Properties predicted by machine learning (not calculations):

Calculations on a-Ge₀.₀₅Te₀.₉₅ with ML-r2SCAN+D3 (remark: a learned potential made the glass) yield an E_form of 0.11 eV per atom.